Machine-learning estimates, not calculations

Crystal	Functional	Remark	Work of separation [J/m²]
Cmcm Nb2B3(010) on Fm-3m KBr(110)	estimated r2SCAN+rVV10	this method failed a lab check: work of separation	0.53
Hf2Ge (112) [I4/mcm] on YFeO3 (110) [Pnma]	estimated r2SCAN+rVV10	this method failed a lab check: work of separation	3.23
Cd (10-11) [P63/mmc] on MgPd (110) [Pm-3m]	estimated r2SCAN+rVV10	-	1.89
NiSi (001) [Pnma] on RbCaF3 (100) [Pm-3m]	estimated r2SCAN+rVV10	this method failed a lab check: work of separation	0.76
Ti2N (111) [P42/mnm] on Be (0001) [P63/mmc]	estimated r2SCAN+rVV10	-	3.54
MgS (100) [Fm-3m] on SrO2 (001) [I4/mmm]	estimated r2SCAN+rVV10	-	0.95
Mo2GaC (0001) [P63/mmc] on CaSO4 (001) [Cmcm]	estimated r2SCAN+rVV10	this method failed a lab check: work of separation	0.81
P63/mmc AuSn(0001) on Fm-3m HgPo(100)	estimated r2SCAN+rVV10	-	1.45